Note: every value here is a machine-learned estimate of the named method's result; none was calculated or measured. Some random noise has been added.

With surrogate r2SCAN, the dopant segregation energy (positive if the dopant prefers the semiconductor interior to every interface site) for Sb on the Si sublattice where CaBi2 (relaxed from COD 7226121) meets Si(001) (remark: an idealized interface) is -2.06 eV.
Entry for the defect in germanium made by adding an extra Na atom between lattice sites to a cluster of one Si substituted next to a vacancy (remark: all defects neutral): surrogate HSE06 interstitial trapping energy = 1.6 eV.
Turning to the C_i defect held at a monovacancy with one N substituted in its first shell in germanium, the surrogate HSE06 interstitial binding energy (relative to the existing neutral cluster and a distant neutral interstitial, positive if bound) amounts to 3.6 eV.
At the surrogate HSE06 level, the neutral-state binding energy for substitutional Y on the Si site as a nearest neighbour of Al on a host lattice site in silicon is about 1.19 eV.
The surrogate r2SCAN value of the interfacial segregation energy (energy at the preferred interface site, taking the semiconductor interior as zero) for the Se-on-Si substitution at the buried interface of Nb3Sn (relaxed from COD 1523423)-covered Si(110) (remark: an idealized interface) is about -1.91 eV.
Surrogate HSE06 predicts the pair binding energy (energy of the isolated neutral defects minus that of the neutral pair) for a complex of a single H interstitial and an extra Na atom between lattice sites at nearest-neighbour separation in germanium to be 0.7 eV.
When an overlayer of NiAl(110) on Ta2C(01-12) (anti-CdI2 structure) with a sheet density of 8.8e14 Ti atoms per cm² at the buried interface (remark: this method has passed no lab check, and failed one on pairs that react) is treated with surrogate r2SCAN+rVV10, the relaxed separation energy per unit area is 3.7 J/m².
Turning to the NiAl(110)/WSi-ended W5Si3-type W5Si3(110) interface after the addition of H at 0.21 monolayer coverage (remark: this method has passed no lab check, and failed one on pairs that react), the surrogate r2SCAN+rVV10 impurity-modified work of separation amounts to 3.2 J/m².
The surrogate HSE06 prediction for the defect-pair binding energy of the O monovacancy as a nearest neighbour of Ni occupying one Ti site in TiO2 (I41/amd) (remark: all defects neutral) is about 3.5 eV.
The surrogate r2SCAN+rVV10 work of separation (relaxed, with the impurity staying on whichever surface gives the lower energy) for the Tl(0001)/Ti2N(110) (anti-rutile structure) junction incorporating O at a dose of 1.0e15 cm^-2 (remark: this method has passed no lab check, and failed one on pairs that react) is 0.6 J/m2.
The value we adopt for the surrogate HSE06 defect-pair binding energy of silicon with the Nb-on-Si substitution sitting right next to Ni at a site normally held by Si (remark: all defects neutral) is 2.3 eV.
Density functional theory with surrogate HSE06 puts the complex binding energy (sum of the two neutral formation energies minus that of the neutral pair) for one S atom in an interstitial position and the H interstitial on neighbouring sites in SrTiO3 at 2.5 eV.
